Learned estimates of DFT results for materials that may not exist.

* La$_{4}$Sb$_{3}$ (I$\bar{4}$3d, cubic): ML-r2SCAN+rVV10 K/μ 1.98
* Rh$_{6}$PtTi (P4/mmm, tetragonal): ML-r²SCAN K/μ 1.95
* KScSe3 (R-3): ML-r²SCAN K/μ 2.19
* Al$_{9}$Mn$_{2}$Ba (P6/mmm, hexagonal): ML-r²SCAN K/μ 1.33
* BiSmCaSrO$_{6}$ (P$\bar{1}$, triclinic): ML-r2SCAN+rVV10 K/μ 2.04
* Al$_{4}$YPt$_{3}$Ca$_{2}$ (P$\bar{4}$m2, tetragonal): ML-r²SCAN K/μ 3.65
* C$_{14}$H$_{14}$CdF$_{2}$N$_{2}$O$_{4}$ (P$\bar{1}$, triclinic): ML-r2SCAN+rVV10 K/μ 2.58
* Cu$_{4}$Rh (I4/m, tetragonal): ML-r²SCAN K/μ 3.14
* ZnPtMn$_{2}$ (P4/mmm, tetragonal): ML-r²SCAN K/μ 2.05
* AuSiSe (Pca2$_{1}$, orthorhombic): ML-r²SCAN K/μ 3.15
* FeWO4Br (P4/nmm): ML-r2SCAN+U+rVV10 K/μ 2.01
* PdAgZnAl$_{2}$Zr$_{2}$Mg (Amm2, orthorhombic): ML-r²SCAN K/μ 2.03
* Pd$_{2}$La$_{5}$Y (C2/m, monoclinic): ML-r²SCAN K/μ 2.42
* AgYCaO$_{2}$S (Cmcm, orthorhombic): ML-r²SCAN K/μ 2.83
* Ba$_{3}$SF$_{3}$ (R$\bar{3}$, rhombohedral): ML-r2SCAN+rVV10 K/μ 2.02
* Ba3Sn2Al (Cmmm): ML-r²SCAN K/μ 1.56